Neural-network predictions for known or invented materials (not simulated directly):

amorphous As0.05Te0.72Se0.06S0.17 by ML-r2SCAN+rVV10 (remark: a learned potential made the glass) => average CN 2
amorphous silicon-carbon-nitrogen-hydrogen (35 at.% Si, 15 at.% C, 19 at.% N and 31 at.% H, 2.093 g/cm3) by ML-r2SCAN+rVV10 (remark: a learned potential made the glass; the potential biases the coordination) => average CN 4
amorphous Ni58Zr28Ti14 by ML-r2SCAN (remark: a learned potential made the glass) => average CN 12
Fe0.81Zr0.05B0.14 glass by ML-r2SCAN (remark: a learned potential made the glass) => average CN 12
amorphous Sb19In72S9 by ML-r2SCAN+rVV10 (remark: a learned potential made the glass) => average CN 5
amorphous Hf0.45Ge0.21S0.34 by ML-r2SCAN+rVV10 (remark: a learned potential made the glass) => average CN 8
amorphous Fe0.55B0.31Te0.14 by ML-r2SCAN (remark: a learned potential made the glass) => average CN 10
amorphous Ta48Sb22Se30 by ML-r2SCAN+rVV10 (remark: a learned potential made the glass) => average CN 8
amorphous Co84B13Cr3 by ML-r2SCAN (remark: a learned potential made the glass) => average CN 12
amorphous P0.14Te0.34Se0.52 by ML-r2SCAN+rVV10 (remark: a learned potential made the glass) => average CN 2
amorphous boron-hydrogen (33 at.% B and 67 at.% H, 1.626 g/cm3) by ML-r2SCAN+rVV10 (remark: a learned potential made the glass; the potential biases the coordination) => average CN 5
amorphous As0.21Te0.1Se0.4S0.29 by ML-r2SCAN+rVV10 (remark: a learned potential made the glass) => average CN 2
amorphous Sb47S28Se25 by ML-r2SCAN+rVV10 (remark: a learned potential made the glass) => average CN 3
Co0.8Zr0.14Si0.06 glass by ML-r2SCAN (remark: a learned potential made the glass) => average CN 12
amorphous Y0.74C0.13O0.06H0.07 (2.292 g/cm3) by ML-r2SCAN+rVV10 (remark: a learned potential made the glass; the potential biases the coordination) => average CN 8
amorphous Zr74N26 by ML-r2SCAN (remark: a learned potential made the glass) => average CN 11
amorphous Si0.49Sb0.51 by ML-r2SCAN+rVV10 (remark: a learned potential made the glass) => average CN 4
Al0.83Zr0.17 glass (2.583 g/cm3) by ML-r2SCAN+rVV10 (remark: a learned potential made the glass; the potential biases the coordination) => average CN 7
amorphous Si0.19Sb0.7Te0.11 by ML-r2SCAN+rVV10 (remark: a learned potential made the glass) => average CN 3
Ga0.73As0.21Sb0.06 glass by ML-r2SCAN+rVV10 (remark: a learned potential made the glass) => average CN 5
amorphous Si60C29N11 at 2.439 g/cm³ by ML-r2SCAN+rVV10 (remark: a learned potential made the glass; the potential biases the coordination) => average CN 4
W0.39Al0.25Hf0.22B0.14 glass by ML-r2SCAN (remark: a learned potential made the glass) => average CN 12
amorphous Fe37Ni39P17C7 by ML-r2SCAN (remark: a learned potential made the glass) => average CN 12
amorphous Ga0.21Ge0.42Se0.37 by ML-r2SCAN+rVV10 (remark: a learned potential made the glass) => average CN 3
amorphous Ga0.09Sb0.04Se0.87 by ML-r2SCAN+rVV10 (remark: a learned potential made the glass) => average CN 2
amorphous Ge27As21Se52 by ML-r2SCAN+rVV10 (remark: a learned potential made the glass) => average CN 3
amorphous Al87W13 by ML-r2SCAN (remark: a learned potential made the glass) => average CN 11
Fe0.73Co0.17Zr0.1 glass by ML-r2SCAN (remark: a learned potential made the glass) => average CN 13
Ti0.71B0.29 glass by ML-r2SCAN (remark: a learned potential made the glass) => average CN 12
Ta0.82Ti0.18 glass by ML-r2SCAN (remark: a learned potential made the glass) => average CN 13
Fe0.68Ta0.21P0.11 glass by ML-r2SCAN (remark: a learned potential made the glass) => average CN 12
amorphous Ge0.29As0.3Te0.41 by ML-r2SCAN+rVV10 (remark: a learned potential made the glass) => average CN 3